ML-r²SCAN with HSE06 band edges predicts that the antimony vacancy (VSb) in Al1 Ba1 Sb1 [F-43m, cubic] (in the growth regime where the defect forms most readily) (remark: further charges may be stable) has a ΔHf (EF = E_VBM + Eg/2) of 1.7 eV.
ML-r²SCAN+rVV10 gives glassy 26.6Al2O3–43HfO2–19SiO2–11.4MgO (mol%) (remark: a learned potential made the glass) a formation energy E_f of -3.3 eV/atom.
ML-r²SCAN+rVV10 with HSE06 band edges gives the V6Si5(010)/Rb4OI2(001) [I4/mmm] interface (remark: this method failed a lab check) a Schottky barrier Φn of 0.7 eV.
ML-r²SCAN with HSE06 band edges predicts that 3C-SiC(110) contacted by ScAs (remark: this method failed a lab check) has a Schottky barrier Φn of 0.6 eV.
ML-PBEsol+SOC gives BBi [P-3m1] an electron-phonon resistivity at 300 K of 15 μΩ cm.
ML-r²SCAN with hybrid band edges gives the a-Hf0.9B0.1O1.67N0.19/GaN interface (remark: a learned potential made the glass; this method failed a lab check) a band offset CBM(insulator) − CBM(semiconductor) of 1.7 eV.
ML-r²SCAN, averaged at 300 K, over all directions predicts that BiAu16In8Al7Se16S16 [P1] has an average effective mass of holes of 1.9 m₀.
ML-hybrid DFT (HSE06) gives P on Se's site in SiSeS [C2/m] (remark: further charges may be stable) an acceptor ionization energy (−/0) of 1.7 eV.
ML-hybrid DFT (HSE06) gives a boron dopant on a silicon site (BSi) in O2 Si1 [P3221, trigonal] (remark: further charges may be stable) a (0/+) level relative to the valence band maximum of 0.2 eV.
ML-DFT (r2SCAN) predicts that a (001)-oriented Nd1 Pd1 Si3 surface [I-4m2, tetragonal] has a H adsorption energy (r2SCAN) of -0.4 eV.
ML-r²SCAN on a learned potential's paths gives O migration by the vacancy mechanism in NaBa3O2 [Pmmn] (path: the easiest) a migration barrier of 1.5 eV.
ML-DFT (r2SCAN) gives the Mo–W antisite pair in Mo1 O6 W1 [Amm2, orthorhombic] (charge: 0) an antisite pair formation energy (nearby sites) of 0.0 eV.
ML-DFT (r2SCAN) predicts that the Hf–Rh antisite pair in Hf1 Ni2 Rh1 [Fm-3m, cubic] (charge: 0) has an antisite pair formation energy (nearby sites) of 2.0 eV.
ML-hybrid DFT (HSE06) predicts that Na4OsO6 [R-3c] has a predicted bandgap of 2.7 eV.
ML-hybrid DFT (HSE06) gives an iodine dopant on a tellurium site (ITe) in In1 Si1 Te3 [P-31m, trigonal] (remark: further charges may be stable) a (0/+) level relative to the valence band maximum of 1.0 eV.
ML-hybrid DFT (HSE06) predicts that CaZn2O3 [Cc] has an ion-clamped dielectric constant of 3.4.